Estimates from a network trained on simulations for real and hypothetical materials:

* Mg₈Rh₄B (magnesium rhodium boride) in Fd3̄m, #227: ML-r2SCAN formation energy -0.4 eV/atom
* GaAl4Sb5 in Imm2, (100) surface: ML-r2SCAN adsorption energy of O by r2SCAN -0.4 eV
* intermetallic Mg₁₅Sn in I4/mmm, #139: ML-r2SCAN formation energy 0.0 eV/atom
* Sc₂SiCl₂ in R3̄m, #166: ML-r²SCAN, averaged at 300 K, over all directions mean hole mass 1.0 mₑ
* In₀.₆₈₇₅Al₀.₁₂₅Ga₀.₁₈₇₅As₀.₅Sb₀.₅/MgSe₀.₈₁₂₅S₀.₁₈₇₅ heterostructure (substrate: CdSe(001)): ML-HSE06 + spin-orbit coupling (remark: this method failed a lab check) electron barrier from the first layer into the second 0.8 eV
* Sc3AlC3 in Pmma: ML-r2SCAN plasma frequency 3.3 eV
* 1L MoSi₂N₄/Pt₃Sn (111) interface: ML-r²SCAN+rVV10 unrelaxed work of separation 0.5 J/m²
* ScGe on ZnO(0001): ML-r2SCAN interface energy -5.4 J/m²